Surrogate-model predictions

Task: estimate the estimated r2SCAN+rVV10 result for a C15 MgCu$_{2}$(100)/fcc Al(110) stack.
Answer: separation work 2.78 J/m^2

Q: What does estimated r2SCAN+rVV10 give for Pm-3m TbHg(110) on P-6m2 MoC(10-10)?
A: The separation work is 3.35 J/m^2.

Task: estimate the estimated r2SCAN+rVV10 result for Pm-3m LaMg(100) on Pm-3n Mo3Si(100).
Answer: separation work 2.85 J/m^2

Task: estimate the estimated r2SCAN+rVV10 result for a cubic Fe(100)/L-Mg$_{2}$NF(001) stack (remark: this method failed a lab check: work of separation).
Answer: separation work 2.32 J/m^2

Q: What does estimated r2SCAN+rVV10 give for a C40 NbGe$_{2}$(10-11)/tetragonal Ca$_{3}$BN$_{3}$(110) stack (remark: this method failed a lab check: work of separation)?
A: The separation work is 1.58 J/m^2.

Task: estimate the estimated r2SCAN+rVV10 result for a fcc Ni(110)/monoclinic TaS$_{3}$(10-2) stack.
Answer: separation work 2.19 J/m^2

Q: What does estimated r2SCAN+rVV10 give for Cmcm BaPd(010) on F-43m InSb(110) (remark: this method failed a lab check: work of separation)?
A: The separation work is 1.12 J/m^2.

Task: estimate the estimated r2SCAN+rVV10 result for Pm-3m FeCo(110) on Fm-3m Au(100).
Answer: separation work 3.39 J/m^2

Q: What does estimated r2SCAN+rVV10 give for Pm-3m TbZn(111) on Fd-3m C(111) (remark: this method failed a lab check: work of separation)?
A: The separation work is 4.49 J/m^2.

Task: estimate the estimated r2SCAN+rVV10 result for a tetragonal Cr$_{5}$B$_{3}$(001)/tetragonal BiOF(001) stack (remark: this method failed a lab check: work of separation).
Answer: separation work 1.59 J/m^2

Task: estimate the estimated r2SCAN+rVV10 result for the CuZn(110)–YVO$_{4}$(110) interface (remark: this method failed a lab check: a work of adhesion's change between two substrates).
Answer: ideal work of separation (W$_{sep}$) 0.57 J/m^2

Task: estimate the estimated r2SCAN+rVV10 result for a tetragonal CuInSe$_{2}$(101)/orthorhombic MgB$_{7}$(011) stack.
Answer: separation work 1.75 J/m^2

Task: estimate the estimated r2SCAN+rVV10 result for the Nb(110)–O-terminated PtCoO$_{2}$(0001) interface (remark: this method has passed no lab check, and failed one on pairs that react).
Answer: ideal work of separation (W$_{sep}$) 5.03 J/m^2

Q: What does estimated r2SCAN+rVV10 give for a γ′-Cu$_{3}$Al(001)/orthorhombic Y$_{4}$C$_{5}$(110) stack?
A: The separation work is 2.08 J/m^2.

Task: estimate the estimated r2SCAN+rVV10 result for Ca(001) on Sr-ended SrSnO3(010) (orthorhombic perovskite structure) (remark: this method failed a lab check: a work of adhesion's change between two substrates).
Answer: ideal work of separation (W$_{sep}$) 1.05 J/m^2

Task: estimate the estimated r2SCAN+rVV10 result for Sr(111) on TiB(210) (FeB structure) (remark: this method has passed no lab check, and failed one on pairs that react).
Answer: ideal work of separation (W$_{sep}$) 1.79 J/m^2

Q: What does estimated r2SCAN+rVV10 give for the CuZn(110)–TiAl-terminated Ti$_{3}$AlN(111) interface (remark: this method has passed no lab check, and failed one on pairs that react)?
A: The ideal work of separation (W$_{sep}$) is 3.34 J/m^2.

Task: estimate the estimated r2SCAN+rVV10 result for an orthorhombic Cu$_{2}$SnTe$_{3}$(010)/orthorhombic Au$_{2}$O$_{3}$(010) stack (remark: this method failed a lab check: work of separation).
Answer: separation work 1.34 J/m^2

Q: What does estimated r2SCAN+rVV10 give for a hexagonal Tc(0001)/cubic LiBr(110) stack (remark: this method failed a lab check: work of separation)?
A: The separation work is 0.74 J/m^2.

Q: What does estimated r2SCAN+rVV10 give for a rock-salt HgPo(110)/cubic TiIr$_{3}$(100) stack?
A: The separation work is 2.96 J/m^2.

Q: What does estimated r2SCAN+rVV10 give for an orthorhombic LaYO$_{3}$(100)/rhombohedral RbLuS$_{2}$(10-14) stack?
A: The separation work is 1.02 J/m^2.

Task: estimate the estimated r2SCAN+rVV10 result for a B2 TiTc(100)/fcc Ag(110) stack.
Answer: separation work 2.87 J/m^2

Task: estimate the estimated r2SCAN+rVV10 result for a hexagonal LaZn$_{5}$(0001)/fcc Pd(111) stack.
Answer: separation work 4.09 J/m^2

Q: What does estimated r2SCAN+rVV10 give for a tetragonal SrGa$_{4}$(101)/cubic Ni$_{3}$Ge(111) stack?
A: The separation work is 2.73 J/m^2.